crystal, symmetry, system, functional, remark, transition level above valence band (0/-1) [eV]
GeSb2Te4, #160, substitutional N impurity at the Te site (N_Te), ML-r2SCAN+rVV10 with HSE06 band edges, further charges may be stable, 0.0